Crystal & Symmetry & System & Method & Result \\
\hline
kesterite Na2ZnSnS4 & - & at T = 300 K & ML-r2SCAN meta-GGA & isotopically pure lattice thermal conductivity 1.74 W/(m K) \\
CaZnCoF6 & #163 & at T = 300 K & ML-r²SCAN+U & isotopically pure lattice thermal conductivity 4.8 W/(m K) \\
SmOF (samarium oxyfluoride) & #129 & at T = 300 K & ML-r²SCAN+rVV10 & isotopically pure lattice thermal conductivity 7.4 W/(m K) \\
Si5Li2O8 & #71 & temperature: 300 & ML-r2SCAN meta-GGA & mean lattice thermal conductivity with one isotope of each element at 300 K by the Boltzmann equation in r2SCAN 9.5 W/(m K) \\
Al2HfS5 & P-1 & at 300 K & ML-r²SCAN+rVV10 & isotopically pure lattice thermal conductivity 4.3 W/(m K) \\
Y17Bi3HF59 & #140 & at T = 300 K & ML-r2SCAN meta-GGA & isotopically pure lattice thermal conductivity 1.73 W/(m K) \\
Ge5Si11 & #8 & - & ML-r2SCAN meta-GGA & mean lattice thermal conductivity with one isotope of each element at 300 K by the Boltzmann equation in r2SCAN 48 W/(m K) \\
KPd2F5 & I212121 & at 300 K & ML-r2SCAN meta-GGA & isotopically pure lattice thermal conductivity 0.97 W/(m K) \\
Ag2InBTe4 & #82 & at T = 300 K & ML-r2SCAN meta-GGA & isotopically pure lattice thermal conductivity 1.11 W/(m K) \\
Mg2CdZn2Se5 & #119 & at T = 300 K & ML-r²SCAN+rVV10 & isotopically pure lattice thermal conductivity 7.0 W/(m K) \\
AuInSiSe4 & #82 & - & ML-r2SCAN meta-GGA & mean lattice thermal conductivity with one isotope of each element at 300 K by the Boltzmann equation in r2SCAN 0.72 W/(m K) \\
Tl2ThTe3 & #70 & temperature: 300 & ML-r2SCAN meta-GGA & mean lattice thermal conductivity with one isotope of each element at 300 K by the Boltzmann equation in r2SCAN 0.51 W/(m K) \\
Na3SnSb3 & #14 & at T = 300 K & ML-r²SCAN+rVV10 & isotopically pure lattice thermal conductivity 0.54 W/(m K) \\
Ca5MgSe6 & #12 & at T = 300 K & ML-r²SCAN+rVV10 & isotopically pure lattice thermal conductivity 7.4 W/(m K) \\
Sr2Ca5Sb2Te2Se2 & P1 & - & ML-r2SCAN meta-GGA & mean lattice thermal conductivity with one isotope of each element at 300 K by the Boltzmann equation in r2SCAN 2.53 W/(m K) \\
Ba3CrFe3O9 & #194 & at T = 300 K & ML-r²SCAN+U & isotopically pure lattice thermal conductivity 4.1 W/(m K) \\
ZnGeTe3PbAu2 & #2 & at T = 300 K & ML-r²SCAN+rVV10 & isotopically pure lattice thermal conductivity 0.57 W/(m K) \\
ScAsO3 & #62 & temperature: 300 & ML-r2SCAN meta-GGA & mean lattice thermal conductivity with one isotope of each element at 300 K by the Boltzmann equation in r2SCAN 7.0 W/(m K) \\
Hg(NH2)Br & Pmma & at 300 K & ML-r2SCAN meta-GGA & isotopically pure lattice thermal conductivity 1.57 W/(m K) \\
CsAlSeS & #9 & - & ML-r²SCAN+rVV10 & mean lattice thermal conductivity with one isotope of each element at 300 K by the Boltzmann equation in r2SCAN 0.98 W/(m K) \\
TlGa26SbAs26 & #216 & at T = 300 K & ML-r2SCAN meta-GGA & isotopically pure lattice thermal conductivity 18.0 W/(m K) \\
LaBSe3 & #33 & at T = 300 K & ML-r²SCAN+rVV10 & isotopically pure lattice thermal conductivity 1.15 W/(m K) \\
Ba2ZnSe2F2 & #115 & at T = 300 K & ML-r2SCAN meta-GGA & isotopically pure lattice thermal conductivity 3.5 W/(m K) \\
Be15BMoS17 & #121 & - & ML-r²SCAN+rVV10 & mean lattice thermal conductivity with one isotope of each element at 300 K by the Boltzmann equation in r2SCAN 35 W/(m K) \\
Rb4P2PtSe2S6 & #9 & at T = 300 K & ML-r2SCAN meta-GGA & isotopically pure lattice thermal conductivity 0.36 W/(m K) \\
Be4Pd2Se5S & #115 & temperature: 300 & ML-r²SCAN+rVV10 & mean lattice thermal conductivity with one isotope of each element at 300 K by the Boltzmann equation in r2SCAN 27.8 W/(m K) \\
Sr2CdGa2TeO9 & #14 & temperature: 300 & ML-r2SCAN meta-GGA & mean lattice thermal conductivity with one isotope of each element at 300 K by the Boltzmann equation in r2SCAN 2.24 W/(m K) \\
CsK4ReO6 & #12 & temperature: 300 & ML-r2SCAN meta-GGA & mean lattice thermal conductivity with one isotope of each element at 300 K by the Boltzmann equation in r2SCAN 1.20 W/(m K) \\
K2Ag2US4 & #12 & at T = 300 K & ML-r2SCAN meta-GGA & isotopically pure lattice thermal conductivity 1.01 W/(m K) \\
KGd2CuSe4 & #63 & temperature: 300 & ML-r²SCAN+rVV10 & mean lattice thermal conductivity with one isotope of each element at 300 K by the Boltzmann equation in r2SCAN 2.27 W/(m K) \\
Cu2SiO3 & #59 & at T = 300 K & ML-r²SCAN+U & isotopically pure lattice thermal conductivity 5.1 W/(m K) \\
Cu2HgTiS4 & P-42m & temperature: 300 & ML-r2SCAN meta-GGA & mean lattice thermal conductivity with one isotope of each element at 300 K by the Boltzmann equation in r2SCAN 1.18 W/(m K) \\